C<sub>14</sub>H<sub>16</sub>O<sub>5</sub>(121) in P-1
functional: ML-r2SCAN+rVV10
ionization energy: 5.7 eV

SrZn<sub>13</sub>S<sub>14</sub>(2-1-11) in P3
functional: ML-r2SCAN+rVV10
ionization energy: 5.9 eV

CuAlP2Se6 in P-31c, (11-20) surface
functional: ML-r2SCAN+rVV10
ionization energy: 5.5 eV

GeRu<sub>2</sub>O<sub>7</sub>(001) in C2/c
functional: ML-r2SCAN
ionization energy: 6.8 eV

Li<sub>5</sub>YS<sub>4</sub>(001) in P2/m
functional: ML-r2SCAN+rVV10
ionization energy: 4.8 eV

orthorhombic perovskite samarium scandium oxide(001)
functional: ML-r2SCAN
remark: 4f levels left out
ionization energy: 6.0 eV

trisodium vanadate(001) in P-1
functional: ML-r2SCAN
ionization energy: 5.4 eV

HfTi<sub>2</sub>O<sub>6</sub>(113) in Fddd
functional: ML-r2SCAN+rVV10
ionization energy: 7.4 eV

Li<sub>9</sub>V<sub>5</sub>Si<sub>2</sub>O<sub>16</sub>(01-15) in R-3
functional: ML-r2SCAN+U
ionization energy: 3.3 eV

magnesium ferrite(0001) in R-3m
functional: ML-r2SCAN+U+rVV10
ionization energy: 6.6 eV

InAlSb2 in I-42d, (110) surface
functional: ML-r2SCAN
ionization energy: 5.0 eV

yttrium(III) hydroxide(0001) in P6<sub>3</sub>/m
functional: ML-r2SCAN+rVV10
ionization energy: 5.3 eV